Output of a DFT surrogate for real and hypothetical materials (not first-principles results).

Crystal  Symmetry  Theory  Result
LaGaN$_{2}$  P2$_{1}$/c, monoclinic  ML-HSEsol  electronic contribution to the dielectric constant 6.47
C$_{9}$H$_{15}$NOS  P-1, triclinic  ML-r2SCAN  electronic contribution to the dielectric constant 2.69
ordered Mg$_{0.5}$Zn$_{0.5}$F$_{2}$  P-1, triclinic  ML-r2SCAN  clamped-ion permittivity ε$_{∞}$ computed with the r2SCAN functional 2.16
BaPO3  Cmmm  ML-HSE06, on the structure from r2SCAN+U  ε$_{∞}$ (HSE06) 2.74
Y$_{2}$In$_{2}$GeS$_{8}$  Cmc2$_{1}$, orthorhombic  ML-r2SCAN  electronic contribution to the dielectric constant 5.93
KNbSe$_{2}$  P6$_{3}$/mmc, hexagonal  ML-r2SCAN  clamped-ion permittivity ε$_{∞}$ computed with the r2SCAN functional 11.4
MoMgTe2O7  Ama2  ML-r2SCAN  clamped-ion permittivity ε$_{∞}$ computed with the r2SCAN functional 4.51
Cs$_{2}$MnO$_{3}$  Cmcm, orthorhombic  ML-r2SCAN+U and PBEsol+U  electronic contribution to the dielectric constant 4.18